Approximate values from a learned model

HfFeCl7 (Pc, #7) by ML-r2SCAN+U+rVV10 → density 3.3 g/cm³
trigonal BaMg2Bi2(0001)/tetragonal ZnSnAs2(110) interface, coincidence cell 2 by ML-r2SCAN+rVV10 → shortest distance across 2.6 Å
PbAl11Zr4 (Pmmm, #47) by ML-r2SCAN → hydrostatic bulk modulus 103 GPa
WMo3Mn9Ta12 (P-3m1, #164) by ML-r2SCAN → volume 15 Å³ per atom